Estimates, from a fitted model

ML-estimated E_g [eV]
Sr0.95Ba0.05In2Se2S2: 2.6
Mn₅Na₂As₄: 1.1
Na₁.₈Cs₀.₂Hg₃Se₄: 1.5
Mn₀.₈₅₅Te₀.₀₉₅O: 2.9
VKTl₂Cl₆: 2.1
Sm₄Na₂GeTe₂Se₇: 1.7
Ge0.14Pb0.86Se: 0.25
KTa₃Te₂Se₁₂: 1.1
Cs2MgGe3S8: 3.2
Pb₀.₇₅In₀.₂₅Te₀.₅Se₀.₃₅S₀.₁₅: 0.57
SrGa2SnS6: 2.7
Tl₂PbAs₂Se₆: 1.1
Cu₃NbS₃.₂₆Se₀.₇₄: 2.4
CdAg₂P₁.₉₆As₀.₀₄O₆: 3.3
TlAl2Te4Ag: 1.4
In₄Ca₃Li₆P₈: 1.7
Ga₁.₇₃Sb₀.₂₇Se₀.₁₅: 0.73
Cr₃La₂S₁₂: 1.3
Ho1.7Yb0.3O3: 4.7
TlKS₂: 2.3
Mo₃Eu₂H₂S₂O₁₇: 2.5
Tl₄Si₃.₅Sn₁.₅S₁₂: 2.3
Sr₀.₉₅Ba₀.₀₅Pt₃O₄: 0.31
Fe₂.₀₇Yb₀.₉₃O₄: 1.0